Machine-learning estimates, not calculations

surrogate r2SCAN+rVV10 gives the rhombohedral Pt$_3$Te$_4$(0001)/hexagonal Ni$_3$N(11$\bar{2}$1) interface a work of separation of 1.68 J/m². surrogate r2SCAN+rVV10 predicts that the rhombohedral NiS(11$\bar{2}$0)/tetragonal ZnSiAs$_2$(110) interface (remark: this method failed a lab check: work of separation) has a work of separation of 1.13 J/m². surrogate r2SCAN+rVV10 gives the cubic NaCl(110)/monoclinic Sr$_2$B$_2$O$_5$(100) interface a work of separation of 0.45 J/m². surrogate r2SCAN+rVV10 gives the tetragonal MoO$_2$(100)/cubic Ac(111) interface a work of separation of 2.73 J/m². surrogate r2SCAN+rVV10 predicts that the trigonal SrMg$_2$Bi$_2$(0001)/cubic InAs(110) interface has a work of separation of 0.7 J/m². surrogate r2SCAN+rVV10 predicts that the tetragonal CuAlS$_2$(110)/cubic KCl(110) interface has a work of separation of 0.46 J/m². surrogate r2SCAN+rVV10 gives P2/c ScNbO4(110) on P21 HfZrO4(001) [ferroelectric hafnia (100)] a work of separation of 1.52 J/m². surrogate r2SCAN+rVV10 gives the orthorhombic VB(010)/tetragonal Sr$_2$TiO$_4$(001) interface (remark: this method failed a lab check: work of separation) a work of separation of 1.21 J/m². surrogate r2SCAN+rVV10 gives the hexagonal BaAg$_5$(11$\bar{2}$1)/tetragonal Pd$_4$Se(001) interface a work of separation of 2.91 J/m². surrogate r2SCAN+rVV10 gives the orthorhombic CrB(010)/orthorhombic VB(010) interface a work of separation of 8.48 J/m². surrogate r2SCAN+rVV10 predicts that the tetragonal MgGeP$_2$(001)/hexagonal SrCuAs(10$\bar{1}$0) interface has a work of separation of 1.44 J/m². surrogate r2SCAN+rVV10 gives the TiSi$_2$(010) (Cmcm)/cubic Co$_2$FeAl(111) interface a work of separation of 4.86 J/m². surrogate r2SCAN+rVV10 predicts that the cubic Mo$_3$Ga(100)/HfO$_2$(110) (Pca2$_1$) interface (remark: this method failed a lab check: work of separation) has a work of separation of 2.69 J/m². surrogate r2SCAN+rVV10 gives the cubic LiAlGe(110)/SiO$_2$(100) (P4$_1$2$_1$2) interface a work of separation of 2.19 J/m². surrogate r2SCAN+rVV10 predicts that the cubic Nb(110)/tetragonal CuMnAs(100) interface has a work of separation of 3.3 J/m². surrogate r2SCAN+rVV10 gives P-3m1 SrZn2As2(0001) on P63mc CdSe(10-10) a work of separation of 0.82 J/m². surrogate r2SCAN+rVV10 predicts that the tetragonal TaMoN(001)/cubic NaI(100) interface (remark: this method failed a lab check: work of separation) has a work of separation of 0.63 J/m². surrogate r2SCAN+rVV10 gives the zircon-structured YVO$_4$(100)/Al(111) interface (remark: this method failed a lab check: a work of adhesion's change between two substrates) a work of separation of 0.86 J/m². surrogate r2SCAN+rVV10 predicts that I4/mcm Zr2Si(101) on Fm-3m Ag(111) has a work of separation of 2.26 J/m². surrogate r2SCAN+rVV10 predicts that P42/mnm SnO2(100) on Pa-3 RuTe2(110) has a work of separation of 0.82 J/m². surrogate r2SCAN+rVV10 predicts that P-3m1 Ta2C(0001) on Fm-3m ScB12(111) has a work of separation of 8.16 J/m². surrogate r2SCAN+rVV10 predicts that P63/mmc Ho(0001) on I4/mcm Hf2Ge(112) has a work of separation of 3.1 J/m². surrogate r2SCAN+rVV10 predicts that the tetragonal YSi$_2$(001)/tetragonal RuO$_2$(110) interface has a work of separation of 3.1 J/m². surrogate r2SCAN+rVV10 predicts that the cubic LaMg$_2$(100)/cubic SrPd$_2$(100) interface has a work of separation of 2.47 J/m².